Output of a DFT surrogate for materials that may not exist (not calculations).

| Compound | Space group | Case | Method | Result |
|---|---|---|---|---|
| BaO | Fm-3m | (100) surface | ML-RPBE | DFT-RPBE adsorption energy E_ads of H 0.5 eV |
| Sr3SbP | P21/c | (10-1) surface | ML-BEEF-vdW, on RPBE's structures | BEEF-vdW sulfur adsorption energy E_ads -1.8 eV |
| barium polonide | No. 166 | (0001) slab | ML-RPBE | DFT-RPBE adsorption energy E_ads of H 1.1 eV |
| Pb3Bi24ThSb20Se5S3 | Cm | (001) surface | ML-RPBE | RPBE adsorption energy of H₂O -0.3 eV |
| manganese telluride | No. 194 | (101̄0) slab | an ML model of the study of adsorption in HSE06+D4 (starting from r²SCAN's structures) | ΔE_ads(CO) at the HSE06-D4 level -0.6 eV |
| BaGa6O10 | Pca21 | (001) surface | an ML model of the study of adsorption in HSE06+D4 (starting from r²SCAN's structures) | ΔE_ads of F (HSE06-D4) 0.5 eV |
| MnRe₃Si₈ | No. 87 | (110) slab | ML-RPBE | RPBE adsorption energy of CO -1.5 eV |
| ZnPdIrMg | No. 47 | (111) slab | an ML model of the study of adsorption in HSE06+D4 (starting from r²SCAN's structures) | ΔE_ads(NH₃) at the HSE06-D4 level -1.2 eV |
| Ni₅As₄Te₁₆ | No. 2 | (001) slab | an ML model of the study of adsorption in HSE06+D4 (starting from r²SCAN's structures) | ΔE_ads(CO) at the HSE06-D4 level -0.2 eV |
| Ba₃P₂Te₆ | No. 167 | (011̄2) slab | ML-RPBE | DFT-RPBE adsorption energy E_ads of H 0.6 eV |
| ZnCr₂O₁₀P₂ | No. 14 | (201) slab | an ML model of the study of adsorption in HSE06 (starting from r²SCAN's structures) | adsorption energy E_ads of OH calculated with the HSE06 hybrid functional 0.7 eV |
| InK₅O₄ | No. 8 | (102) slab | an ML model of the study of adsorption in HSE06+D4 (starting from r²SCAN's structures) | ΔE_ads of H (HSE06-D4) -0.7 eV |
| Ag₃Ni₁₂Sc | No. 123 | (114) slab | ML-r2SCAN meta-GGA | meta-GGA (r2SCAN) adsorption energy for *H -0.8 eV |
| Zn₂BaGeS₄ | No. 152 | (101̄4) slab | an ML model of the study of adsorption in HSE06 (starting from r²SCAN+rVV10's structures) | HSE06-calculated oxygen adsorption energy ΔE_O 1.0 eV |
| GaPtZr₄ | No. 11 | (001) slab | ML-RPBE | DFT-RPBE adsorption energy E_ads of H -0.9 eV |
| Sn₂Au₃ | No. 194 | (213̄0) slab | an ML model of the study of adsorption in HSE06 (starting from r²SCAN's structures) | HSE06-calculated sulfur adsorption energy ΔE_S -0.2 eV |
| Al₅CoFe₄ | No. 83 | (130) slab | ML-RPBE | DFT-RPBE adsorption energy E_ads of H -0.5 eV |
| NiPt₅ | No. 65 | (311) slab | ML-RPBE | RPBE adsorption energy of CH₃ 0.7 eV |
| Pt₂GeAsS₂ | No. 4 | (101) slab | an ML model of the study of adsorption in HSE06 (starting from r²SCAN's structures) | HSE06-calculated hydrogen adsorption energy ΔE_H -0.5 eV |
| As₆WSe₁₀S | No. 65 | (010) slab | an ML model of the study of adsorption in HSE06+D4 (starting from r²SCAN+rVV10's structures) | ΔE_ads(CO) at the HSE06-D4 level -0.2 eV |
| Ni₆TbSi₄ | No. 187 | (0001) slab | ML-r2SCAN meta-GGA | ΔE_CH₃* (r2SCAN) 0.0 eV |
| Co₃Hf₂Si₅ | No. 36 | (001) slab | ML-r2SCAN meta-GGA | ΔE_CO* (r2SCAN) -2.1 eV |
| Pt₂Ni₆La₃ | No. 229 | (110) slab | ML-RPBE | DFT-RPBE adsorption energy E_ads of H -0.8 eV |
| In2GeS | I-42d | (110) surface | an ML model of the study of adsorption in HSE06 (starting from r²SCAN's structures) | adsorption energy E_ads of CO calculated with the HSE06 hybrid functional -0.3 eV |
| NiMg₂ | No. 62 | (210) slab | ML-RPBE | DFT-RPBE adsorption energy E_ads of H -0.4 eV |
| Fe2Ni8Sn | C2/m | (31-1) surface | an ML model of the study of adsorption in HSE06+D4 (starting from r²SCAN's structures) | ΔE_ads of S (HSE06-D4) -2.2 eV |
| Mn₂NbZr | No. 139 | (110) slab | an ML model of the study of adsorption in HSE06+D4 (starting from r²SCAN's structures) | ΔE_ads of O (HSE06-D4) -2.7 eV |
| Mg5RhAu2 | Pbam | (101) surface | ML-RPBE | DFT-RPBE adsorption energy E_ads of H -0.3 eV |
| Sn₂Sc | No. 180 | (112̄1) slab | ML-RPBE | RPBE adsorption energy of OH -1.5 eV |
| Zr5In2Si2 | Cmce | (110) surface | ML-BEEF-vdW, on RPBE's structures | BEEF-vdW chlorine adsorption energy E_ads -2.5 eV |
| Au2AgAl | Fm-3m | (110) surface | an ML model of the study of adsorption in HSE06+D4 (starting from r²SCAN's structures) | ΔE_ads(COOH) at the HSE06-D4 level -0.9 eV |
| Ga₅Ni₂Hf | No. 139 | (215) slab | an ML model of the study of adsorption in HSE06 (starting from r²SCAN's structures) | adsorption energy E_ads of H₂O calculated with the HSE06 hybrid functional -0.7 eV |